# Approximate values from a learned model for materials that may not exist (not first-principles results)

We ran ML-DFT-r2SCAN on Mo2SbS2 (space group C2/m, No. 12) and found that its estimated band gap is 0.00 eV.

When Be2Li6ON2Se (space group R3m, No. 160) is calculated with ML-DFT-r2SCAN, the shear elastic modulus is 59 GPa.

When Na2Ca3H2P2O8 (space group P2_1/c, No. 14) is calculated with ML-DFT-r2SCAN, the electron effective mass m* is 1.18 m₀.

When Mg7Ca8BaO16 (space group I4_1/amd, No. 141) is calculated with ML-DFT-HSE06, the formation energy from the elements is -2.79 eV/atom.